Estimated by a model fitted to DFT

At the ML-predicted r2SCAN+rVV10 level, CuZn(110) on B-ended TiB2(0001) (aluminium diboride structure) (remark: this method has passed no lab check, and failed one on pairs that react) shows an interface separation energy of 3.68 J/m2.

According to ML-predicted r2SCAN+rVV10, BN (100) (F-43m) with a NaI (100) (Fm-3m) overlayer has a work of separation per unit area of 0.35 J/m2.

According to ML-predicted r2SCAN+rVV10, TaNi<sub>3</sub> (001) (Pmmn) with a NiSi<sub>2</sub> (111) (Fm-3m) overlayer has a work of separation per unit area of 3.75 J/m2.

At the ML-predicted r2SCAN+rVV10 level, TaO<sub>2</sub> (110) (P4<sub>2</sub>/mnm) with a NiSb (0001) (P6<sub>3</sub>/mmc) overlayer shows a work of separation per unit area of 1.93 J/m2.

At the ML-predicted r2SCAN+rVV10 level, BaZrN<sub>2</sub> (001) (P4/nmm) with a Co<sub>2</sub>MnSn (100) (Fm-3m) overlayer (remark: this method failed a lab check: work of separation) shows a work of separation per unit area of 1.46 J/m2.

According to ML-predicted r2SCAN+rVV10, PbTiO<sub>3</sub> (100) (P4mm) with a ScRh<sub>3</sub> (111) (Pm-3m) overlayer (remark: this method failed a lab check: work of separation) has a work of separation per unit area of 2 J/m2.

At the ML-predicted r2SCAN+rVV10 level, SmRh (110) (Pm-3m) with a Pt<sub>2</sub>Si<sub>3</sub> (0001) (P6<sub>3</sub>/mmc) overlayer shows a work of separation per unit area of 3.01 J/m2.

At the ML-predicted r2SCAN+rVV10 level, MoGe<sub>2</sub> (001) (Pnma) with an Y<sub>4</sub>C<sub>5</sub> (100) (Pbam) overlayer shows a work of separation per unit area of 1.92 J/m2.

According to ML-predicted r2SCAN+rVV10, Nb<sub>3</sub>Au (100) (Pm-3n) with a PtGe (001) (Pnma) overlayer has a work of separation per unit area of 3.64 J/m2.

According to ML-predicted r2SCAN+rVV10, R-3 CaSnO3(10-14) on R3m RbIO3(11-20) has a work of separation per unit area of 0.88 J/m2.

According to ML-predicted r2SCAN+rVV10, WTe<sub>2</sub> (001) (Pmn2<sub>1</sub>) with an Ir (100) (Fm-3m) overlayer has a work of separation per unit area of 1.72 J/m2.

According to ML-predicted r2SCAN+rVV10, ZnAl<sub>2</sub>O<sub>4</sub> (100) (Fd-3m) with a Ti<sub>3</sub>AlC (100) (Pm-3m) overlayer (remark: this method failed a lab check: work of separation) has a work of separation per unit area of 3.39 J/m2.

At the ML-predicted r2SCAN+rVV10 level, Ag<sub>2</sub>BaSnS<sub>4</sub> (001) (I222) with a LuPd (110) (Pm-3m) overlayer (remark: this method failed a lab check: work of separation) shows a work of separation per unit area of 1.92 J/m2.

According to ML-predicted r2SCAN+rVV10, a Zr (0001)/Sn-terminated CaSnO<sub>3</sub> (010) stack (remark: this method failed a lab check: a work of adhesion's change between two substrates) has an interface separation energy of 5.12 J/m2.

At the ML-predicted r2SCAN+rVV10 level, CuSe<sub>2</sub> (001) (Pnnm) with a CuAu (110) (P4/mmm) overlayer shows a work of separation per unit area of 1.5 J/m2.

According to ML-predicted r2SCAN+rVV10, HfW<sub>2</sub> (100) (Fd-3m) with a PtSn<sub>2</sub> (111) (Fm-3m) overlayer has a work of separation per unit area of 3.17 J/m2.

At the ML-predicted r2SCAN+rVV10 level, YScO<sub>3</sub> (001) (Pnma) with a BaO (100) (Fm-3m) overlayer shows a work of separation per unit area of 0.9 J/m2.

According to ML-predicted r2SCAN+rVV10, P63/mmc Ti3Al(0001) on P-3m1 Tm2O2S(0001) (remark: this method failed a lab check: work of separation) has a work of separation per unit area of 2.41 J/m2.

At the ML-predicted r2SCAN+rVV10 level, YSi (111) (Cmcm) with a FeCo (110) (Pm-3m) overlayer shows a work of separation per unit area of 2.99 J/m2.

At the ML-predicted r2SCAN+rVV10 level, CdF<sub>2</sub> (111) (Fm-3m) with a CdTe (100) (F-43m) overlayer shows a work of separation per unit area of 0.42 J/m2.

According to ML-predicted r2SCAN+rVV10, ZnTe (110) (F-43m) with a NiS (02-21) (R3m) overlayer (remark: this method failed a lab check: work of separation) has a work of separation per unit area of 0.51 J/m2.

At the ML-predicted r2SCAN+rVV10 level, Ru (10-11) (P6<sub>3</sub>/mmc) with a V<sub>5</sub>Si<sub>3</sub> (100) (I4/mcm) overlayer shows a work of separation per unit area of 5.58 J/m2.

At the ML-predicted r2SCAN+rVV10 level, Cmcm CaPtO3(011) on Fm-3m SrSe(100) shows a work of separation per unit area of 1.18 J/m2.

At the ML-predicted r2SCAN+rVV10 level, TlBr (110) (Pm-3m) with a Sn (110) (I4<sub>1</sub>/amd) overlayer (remark: this method failed a lab check: work of separation) shows a work of separation per unit area of 0.42 J/m2.